Estimates for ideal, clean interfaces

1. trigonal La2O3(0001) with a trigonal CaI2(0001) overlayer: ML-estimated r2SCAN+rVV10 work of separation 0.23 J/m²
2. PbF2(111)–CuAu(101) interface: ML-estimated r2SCAN+rVV10 (remark: this method failed a lab check: a work of adhesion's change between two substrates) work of separation 0.66 J/m²
3. rhombohedral KPrTe2(10-14) with a cubic Fe(110) overlayer: ML-estimated r2SCAN+rVV10 (remark: this method failed a lab check: work of separation) work of separation 1.48 J/m²
4. CoSi(001)–Pb(111) interface: ML-estimated r2SCAN+rVV10 (remark: this method has passed no lab check, and failed one on pairs that react) work of separation 1.62 J/m²
5. CsCl-type TbMg(100) with a D88 Ti5Si3(10-10) overlayer: ML-estimated r2SCAN+rVV10 work of separation 2.93 J/m²
6. orthorhombic Ni3B(001) with a β-Co(111) overlayer: ML-estimated r2SCAN+rVV10 work of separation 4.54 J/m²
7. tetragonal CaHCl(001) with a full-Heusler Co2FeAl(100) overlayer: ML-estimated r2SCAN+rVV10 (remark: this method failed a lab check: work of separation) work of separation 0.62 J/m²
8. Fm-3m Yb(111) on Pm-3m ZrRu(100): ML-estimated r2SCAN+rVV10 work of separation 3.3 J/m²